- PtSn14Zn (No. 38): ML-r2SCAN meta-GGA plasma frequency 4.8 eV
- LiCdPO4 (013) (No. 62): ML-r2SCAN meta-GGA ionization energy 6.7 eV
- Na2Mg3Al2Zn3S10 (No. 19): ML-r2SCAN meta-GGA bulk modulus 53 GPa
- SrMoF6 (No. 148): ML-r2SCAN+U estimated band gap 1.9 eV
- K2Te2O7 (No. 15): ML-r2SCAN meta-GGA static permittivity 9
- Ga70Sn25As5 glass (at.%): ML-r2SCAN+D3 (remark: a learned potential made the glass) estimated gap without tail states 1.5 eV
- CaMg2As2(0001) (P-3m1)/InP(110) (F-43m) interface: ML-r2SCAN+rVV10 (remark: this method failed a lab check) work of separation 0.8 J/m²
- amorphous In46Sn32Ga22 oxide: ML-r2SCAN meta-GGA (remark: a learned potential made the glass) static dielectric constant 15
- KAlF4(102) (P4/mbm) contacted by Ag2F(01-11) (P-3m1): ML-r2SCAN+rVV10 with HSE06 band edges (remark: this method failed a lab check) electron barrier 3.9 eV
- Pt(I) alloy at 800 K: ML-r2SCAN meta-GGA free energy of segregation to grain boundaries -1.0 eV
- SrAgSi2 (001) (No. 63): ML-r2SCAN meta-GGA surface energy 0.8 J/m2
- ordered ErI2.5Cl0.5 (No. 22): ML-r2SCAN meta-GGA (remark: 4f levels left out) estimated band gap 3.4 eV
- Al(111) coating on tetragonal zirconia-structured ZrO2(101): ML-r2SCAN+rVV10 with HSE06 band edges electron barrier 1.2 eV
- junction between Si0.125Ge0.875 and Zn0.0625Mg0.9375S on GaAs(001): ML-HSE06 with spin–orbit coupling (remark: this method failed a lab check) electron barrier from the first layer into the second 0.4 eV
- amorphous La0.57Al0.23Ba0.2O1.24N0.11: ML-r2SCAN+rVV10 (remark: a learned potential made the glass) formation energy -3.3 eV/atom
- TlMg3Hg4Zn8Se16 (P-42m): ML-HSEsol estimated band gap 0.3 eV